ML estimates for materials that may not exist (not calculations).

The (0 1 0) surface plane of iron(III) vanadate (No. 14) was studied in ML-r²SCAN+U, where its surface energy σ equals 0.51 J/m^2.

BaLaAgZr (P4/nmm) was studied in ML-r2SCAN, where its predicted E_gap equals 0.00 eV.